Estimated by a model fitted to DFT

| Crystal | Theory | Remark | Work of separation [J/m²] |
|---|---|---|---|
| Fm-3m Ag(100) on I4/mcm Ta2Ni(101) | ML-r2SCAN+rVV10 | - | 3.1 |
| Fm-3m HfO2(111) on P-3m1 SrMg2Sb2(0001) | ML-r2SCAN+rVV10 | - | 0.78 |
| R-3m PdCoO2(01-12) on Fd-3m LuRh2(111) | ML-r2SCAN+rVV10 | - | 3.26 |
| Fm-3m LaH2(111) on P-3c1 Mg4Ta2O9(0001) | ML-r2SCAN+rVV10 | this method failed a lab check: work of separation | 0.7 |
| Pm-3m RbCaF3(100) on Fm-3m K2O(110) | ML-r2SCAN+rVV10 | - | 1.08 |
| cubic PtIn$_2$(111)/tetragonal LaOF(101) interface | ML-r2SCAN+rVV10 | this method failed a lab check: work of separation | 0.69 |
| tetragonal CdAs$_2$(110)/tetragonal CuBSe$_2$(110) interface | ML-r2SCAN+rVV10 | - | 0.52 |
| Ta(110) bonded to NaF(001) | ML-r2SCAN+rVV10 | this method failed a lab check: a work of adhesion's change between two substrates | 0.46 |
| Cc Cu2SiS3(010) on R-3m RbLaO2(10-14) | ML-r2SCAN+rVV10 | - | 0.97 |
| trigonal Ni$_2$In$_3$(0001)/cubic HoTl(110) interface | ML-r2SCAN+rVV10 | - | 2.02 |
| Fm-3m Li2Se(110) on Fd-3m ZnAl2O4(110) | ML-r2SCAN+rVV10 | - | 1.38 |
| Pm-3m YbIn(100) on P-1 Fe3Al2Si3(001) | ML-r2SCAN+rVV10 | this method failed a lab check: work of separation | 2.66 |
| CuPd(110) on LaOCl(001) (matlockite structure) | ML-r2SCAN+rVV10 | this method failed a lab check: a work of adhesion's change between two substrates | 0.65 |
| I4/mcm Ta5Si3(110) on P63/mmc Ti3Al(0001) | ML-r2SCAN+rVV10 | - | 4.4 |
| orthorhombic CoB(001)/cubic InSb(110) interface | ML-r2SCAN+rVV10 | this method failed a lab check: work of separation | 1.97 |
| CuZn(110) bonded to tetragonal zirconia-structured HfO$_2$(101) | ML-r2SCAN+rVV10 | this method failed a lab check: a work of adhesion's change between two substrates | 0.73 |
| P63mc ZnO(10-10) on Cmcm InBr(010) | ML-r2SCAN+rVV10 | - | 0.74 |
| Fm-3m YP(100) on P4/mmm CuAu(101) | ML-r2SCAN+rVV10 | - | 1.6 |
| monoclinic CoGe(001)/cubic BN(100) interface | ML-r2SCAN+rVV10 | this method failed a lab check: work of separation | 3.02 |
| orthorhombic WTe$_2$(001)/tetragonal Co$_2$B(110) interface | ML-r2SCAN+rVV10 | - | 1.79 |
| Fm-3m YH2(111) on P42/mnm ZnF2(101) | ML-r2SCAN+rVV10 | this method failed a lab check: work of separation | 1.37 |
| cubic Rh$_2$P(110)/orthorhombic GeSe(100) interface | ML-r2SCAN+rVV10 | this method failed a lab check: work of separation | 1.22 |
| hexagonal TaS$_2$(0001)/orthorhombic RuP$_2$(010) interface | ML-r2SCAN+rVV10 | this method failed a lab check: work of separation | 0.73 |
| cubic Ni(111)/cubic NdPdBi(110) interface | ML-r2SCAN+rVV10 | this method failed a lab check: work of separation | 2.51 |
| tetragonal CoPt(001)/tetragonal Ni$_3$P(110) interface | ML-r2SCAN+rVV10 | - | 3.53 |
| cubic V(100)/tetragonal BiOBr(001) interface | ML-r2SCAN+rVV10 | this method failed a lab check: work of separation | 0.63 |
| cubic ThN(100)/orthorhombic CaPtO$_3$(110) interface | ML-r2SCAN+rVV10 | this method failed a lab check: work of separation | 5.08 |
| Im-3m W(110) on Pnma ScAlO3(110) | ML-r2SCAN+rVV10 | this method failed a lab check: work of separation | 1.74 |
| hexagonal Ru(10$\bar{1}$1)/orthorhombic LaGaO$_3$(110) interface | ML-r2SCAN+rVV10 | this method failed a lab check: work of separation | 1.73 |
| Fm-3m Li3Sb(110) on Cmce KO(110) | ML-r2SCAN+rVV10 | - | 0.95 |
| cubic K(111)/hexagonal Co(0001) interface | ML-r2SCAN+rVV10 | - | 1.26 |
| cubic Ra(110)/hexagonal Tc(0001) interface | ML-r2SCAN+rVV10 | - | 2.07 |